Estimated by a model fitted to DFT

Calculations on migration of the Mn interstitial in rhombohedral lithium tantalate (R3c) (doubly positive) with surrogate DFT-r2SCAN yield a migration barrier of 1.59 eV.
Calculations on diffusion of Si-site As via Si vacancies in 4H-silicon carbide (P6₃mc) (singly negative) with ML-predicted DFT-r2SCAN yield a migration barrier of 4.16 eV.
Calculations on Hf on Ga's site next to interstitial Cl in beta-Ga2O3 (C2/m) with surrogate DFT-HSE06 yield a binding energy (positive if they attract) (Fermi level at mid-gap) of -0.22 eV.
Calculations on a defect pair of Sn incorporated on the Hf sublattice and an O self-interstitial in ferroelectric orthorhombic hafnium oxide with ML-DFT-HSE06 (remark: shallow levels aren't counted) yield a transition level below conduction band (-2/-4) of 1.42 eV.
With ML-predicted DFT-HSE06, we obtain for a defect pair of the Cu interstitial and the Cu interstitial in silicon a binding energy (positive if they attract) (Cu_i(0) + Cu_i(+1) → Cu_i–Cu_i(+1)) of 0.27 eV.
Calculations on Ta on Al's site next to Ti on Al's site in theta-Al2O3 (C2/m) with estimated DFT-HSE06 (remark: shallow levels aren't counted) yield a transition level below conduction band (+3/+2) of 3.99 eV.
Calculations on C on Se's site next to W on Se's site in 2H-WSe2 (P63/mmc) with estimated DFT-HSE06 yield a binding energy (positive if they attract) (between neutral defects) of 0.3 eV.
Calculations on Sb migration by the interstitial mechanism in Cu2O (Pn-3m) (cuprite, charge -1) with estimated DFT-r2SCAN yield a migration barrier of 0.55 eV.
Calculations on a defect pair of Li incorporated on the Ga sublattice and a Ga vacancy defect in gallium nitride with surrogate DFT-HSE06 (remark: shallow levels aren't counted) yield a transition level above valence band (-3/-4) of 2.61 eV.
Calculations on a defect pair of Be incorporated on the W sublattice and Nb incorporated on the W sublattice in 2H-tungsten disulfide with estimated DFT-HSE06 (remark: shallow levels aren't counted) yield a transition level above valence band (0/-1) of 0.1 eV.
With ML-estimated DFT-HSE06, we obtain for a defect pair of a substitutional Cl dopant and a substitutional P dopant in diamond (carbon) (remark: shallow levels aren't counted) a transition level above valence band (+1/0) of 2.96 eV.
Calculations on migration of the vanadium interstitial in zincblende boron arsenide (F-43m) (doubly positive) with estimated DFT-HSE06 yield a migration barrier of 2.84 eV.
With surrogate DFT-HSE06, we obtain for a defect pair of Hf incorporated on the In sublattice and La incorporated on the In sublattice in bixbyite indium oxide a binding energy (positive if they attract) (Fermi level at mid-gap) of 0.12 eV.
Calculations on diffusion of Sc-site Re via Sc vacancies in bixbyite scandium oxide (Ia-3) (singly negative) with ML-estimated DFT-r2SCAN yield a migration barrier of 3.42 eV.
With ML-predicted DFT-r2SCAN, we obtain for migration of the Fe interstitial in gallium arsenide (triply positive) a migration barrier of 0.97 eV.
With surrogate DFT-HSE06, we obtain for a defect pair of Ag incorporated on the Zn sublattice and the Cl interstitial in zincblende zinc sulfide a binding energy (positive if they attract) (between neutral defects) of 1.28 eV.
Calculations on a defect pair of P incorporated on the Mg sublattice and Zr incorporated on the Mg sublattice in magnesium oxide with estimated DFT-HSE06 yield a binding energy (positive if they attract) (P_Mg(+1) + Zr_Mg(+1) → P_Mg–Zr_Mg(+2)) of 0.41 eV.
With ML-DFT-HSE06, we obtain for a defect pair of vanadium incorporated on the Ge sublattice and the Co interstitial in zincblende SiGe (ordered alloy) a binding energy (positive if they attract) (between neutral defects) of 1.8 eV.
Calculations on a defect pair of Br incorporated on the O sublattice and N incorporated on the O sublattice in rutile (titanium dioxide) with ML-DFT-HSE06 (remark: shallow levels aren't counted) yield a transition level above valence band (+5/0) of 1.55 eV.
With surrogate DFT-HSE06, we obtain for a defect pair of Ca incorporated on the La sublattice and Sc incorporated on the La sublattice in rhombohedral lanthanum aluminate a binding energy (positive if they attract) (Ca_La(+1) + Sc_La(+1) → Ca_La–Sc_La(+2)) of 0.28 eV.
Calculations on a defect pair of C incorporated on the N sublattice and Mg incorporated on the B sublattice in c-boron nitride with ML-estimated DFT-HSE06 (remark: shallow levels aren't counted) yield a transition level above valence band (+3/+2) of 0.1 eV.
Calculations on Ag on Zn's site next to interstitial C in wurtzite ZnO (P63mc) with ML-estimated DFT-HSE06 yield a binding energy (positive if they attract) (between neutral defects) of 1.88 eV.
With surrogate DFT-r2SCAN, we obtain for Ru migration by the interstitial mechanism in InP (F-43m) (zinc-blende, charge +3) a migration barrier of 1.46 eV.
Calculations on B on Hf's site next to Lu on Hf's site in HfZrO4 (Pc) (an ordered alloy) with estimated DFT-HSE06 yield a binding energy (positive if they attract) (between neutral defects) of 1.18 eV.
With ML-estimated DFT-HSE06, we obtain for a defect pair of Zn incorporated on the Y sublattice and the vanadium interstitial in bixbyite yttrium oxide a binding energy (positive if they attract) (Zn_Y(-1) + vanadium_i(+3) → Zn_Y–vanadium_i(+2)) of 2.11 eV.
Calculations on a defect pair of B incorporated on the In sublattice and the F interstitial in IGZO (P2/m) (ordered alloy) with surrogate DFT-HSE06 yield a binding energy (positive if they attract) (B_In(0) + F_i(-1) → B_In–F_i(-1)) of 0.4 eV.
With surrogate DFT-HSE06, we obtain for a defect pair of As incorporated on the Ce sublattice and P incorporated on the Ce sublattice in fluorite ceria a binding energy (positive if they attract) (As_Ce(+1) + P_Ce(+2) → As_Ce–P_Ce(+3)) of 0.68 eV.
With estimated DFT-r2SCAN, we obtain for diffusion of Zr-site Mg via Zr vacancies in rocksalt zirconium nitride (Fm-3m) a migration barrier of 3.66 eV.
With ML-estimated DFT-r2SCAN, we obtain for migration of the H interstitial in α-quartz silica (P3₂21) (singly positive) a migration barrier of 0.41 eV.
Calculations on Nb on Al's site next to a vacancy of N in wurtzite AlN (P63mc) with ML-estimated DFT-HSE06 yield a binding energy (positive if they attract) (Fermi level at mid-gap) of 0.42 eV.
Calculations on a defect pair of Si incorporated on the Zr sublattice and the Ni interstitial in baddeleyite (zirconia) with surrogate DFT-HSE06 (remark: shallow levels aren't counted) yield a transition level above valence band (+3/+2) of 1.07 eV.
With estimated DFT-HSE06, we obtain for diffusion of Zn-site W via Zn vacancies in zinc telluride (doubly positive) a migration barrier of 1.93 eV.